# Predictions of a model fitted to DFT for real and hypothetical materials

Calculations on Al2Gd2O7Sr (I4/mmm, No. 139) with ML-hybrid DFT (HSE06) yield an optical reflectivity at photon energies below Eg of 0.104.

With ML-r²SCAN+rVV10, we obtain for Ca2I6Mn (Pbca, No. 61) an estimated Eg^SOC of 3.12 eV.

Calculations on Cs2Se3Te (P-3, No. 147) (at 300 K) with ML-r²SCAN+rVV10 yield a median group speed of heat-conducting phonon modes of 1.137 km s⁻¹.

Calculations on Al2FeS2Se2 (C2, No. 5) with ML-r²SCAN shifted to the HSE06 gap yield an estimated onset energy in excess of the band gap Eg of 0.193 eV.

With ML-r²SCAN+rVV10, we obtain for P2Rb2S6Sn (P21/c, No. 14) an energy separation between the two highest valence bands of 0.015 eV.

Calculations on a neutral Se vacancy (V_Se) in Ca2Mg4NiSe7 (R-3m, No. 166) with ML-DFT (r2SCAN) yield a net moment change per monovacancy (ΔM_vac) of 0.004 μB.

Calculations on TmPtSi (Pnma) with ML-DFT (r2SCAN) yield a lateral contraction ratio ν of 0.292.

With ML-r²SCAN with HSE06 band edges, we obtain for C on O's site in KV2O5 (P21/c) (in the growth that favours it most) (remark: further charges may be stable) a ΔEf(q = +2) with the Fermi energy at the VBM of 2.29 eV.

Calculations on Ni on Zn's site in ZnO (Fm-3m) with ML-r²SCAN with HSE06 band edges (remark: further charges may be stable) yield a donor ionization energy (+1/0) of 1.69 eV.

Calculations on K4Mo3O20W3 (P21/m, No. 11) with ML-r²SCAN+U yield a lateral contraction ratio ν of 0.290.

Calculations on Cl4HoK (P-1, No. 2) with ML-r²SCAN+rVV10 yield a mean atomic volume of 27.9 Å3/atom.

Calculations on BaHfF6 (P1) with ML-DFT (r2SCAN) yield a mean atomic volume of 14.7 Å3/atom.